The following values are all machine-learning estimates of the named functional's results, rather than calculations or measurements. Some random noise has been added.

Within the estimated r2SCAN approximation, the segregation energy (energy change on moving the dopant from inside the semiconductor to its most stable interface site) for an extra S atom between lattice sites at the interface that Si(110) forms with Be (hcp) (remark: an idealized interface) takes the value -1.8 eV.
Evaluating the segregation energy (final minus initial energy as the dopant leaves the semiconductor interior for the best interface site) for Be on a host lattice site at the ReSi (relaxed from COD 4124670)/SiGe(001) interface (remark: an idealized interface) with estimated r2SCAN gives -1.46 eV.
Within the estimated r2SCAN approximation, the dopant segregation energy (positive if the dopant prefers the semiconductor interior to every interface site) for the Au_i defect at an interface site in the Hf3Ge2/Si(001) stack (remark: an idealized interface) takes the value -2.67 eV.
The estimated r2SCAN prediction for the interfacial dopant segregation energy of the Cl_i defect at an interface site in the Nb (bcc)/Ge(111) stack (remark: an idealized interface) is -3.4 eV.
Within estimated r2SCAN, the bulk-to-interface transfer energy (dopant energy at the best interface site minus that in the semiconductor) for a substitutional N atom at the interface between HfRu and Si(001) (remark: an idealized interface) comes to -1.70 eV.
The estimated r2SCAN value of the segregation energy (negative when the best interface site is more stable than a site inside the semiconductor) for the LaZn/Si(001) heterointerface hosting an interstitial W atom (remark: an idealized interface) is -2.36 eV.
For Si on the Ge sublattice sitting between the Cd film and the Ge(001) surface (remark: an idealized interface), the best-site segregation energy (interface minus semiconductor interior) expected from estimated r2SCAN is 0.2 eV.
The table lists the estimated r2SCAN minimum segregation energy (interface minus semiconductor interior, at the most favourable site) for an extra Cu atom between lattice sites sitting between the Cu (fcc) film and the Si(001) surface (remark: an idealized interface) as -1.57 eV.
Property: solute segregation energy (energy with the dopant at its preferred interface site less that with it in the semiconductor); system: the Te-on-Si substitution where RhSb (relaxed from COD 9009911) meets Si(001) (remark: an idealized interface); estimated r2SCAN value: -1.7 eV.
With the estimated r2SCAN functional, the segregation energy (final minus initial energy as the dopant leaves the semiconductor interior for the best interface site) for an interstitial Cr atom where amorphous ErLaO3 meets Si(001) (remark: an idealized interface; a learned potential made the glass) works out to -4.9 eV.
Going by estimated r2SCAN, the solute segregation energy (energy with the dopant at its preferred interface site less that with it in the semiconductor) for an extra Ti atom between lattice sites sitting between the amorphous Dy2O3 film and the SiGe(001) surface (remark: an idealized interface; a learned potential made the glass) should be -5.5 eV.
The estimated r2SCAN result for the bulk-to-interface segregation energy of a substitutional S atom in the interfacial region of PdGe/Si(111) (remark: an idealized interface) is about -1.6 eV.
The estimated r2SCAN prediction for the best-site segregation energy (interface minus semiconductor interior) of one Au atom in an interstitial position at the interface of Si(110) with an overlayer of HfGe2 (remark: an idealized interface) is about -2.6 eV.
Estimated r2SCAN predicts the segregation energy (final minus initial energy as the dopant leaves the semiconductor interior for the best interface site) for an interface between Ni and SiGe(110) containing B on a host lattice site (remark: an idealized interface) to be -0.91 eV.
What does estimated r2SCAN give for the segregation energy (negative when the best interface site is more stable than a site inside the semiconductor) of the H_i defect at the plane of contact between ScPt3 and Si(111) (remark: an idealized interface)? -1.0 eV.
For S on a host lattice site at the junction of HfGe and Si(111) (remark: an idealized interface), the estimated r2SCAN segregation energy per atom (most stable interface position minus a position inside the semiconductor) is -2.32 eV.
Estimated interface segregation energy for an interstitial Hf atom located at the Si(110)/MoNi3 boundary (remark: an idealized interface) (estimated r2SCAN): -2.9 eV.
For a system consisting of substitutional In at the buried interface of TiAl3 (D022)-covered Si(001) (remark: an idealized interface), the estimated r2SCAN segregation energy (dopant energy at the best interface site minus that inside the semiconductor) is -1.36 eV.
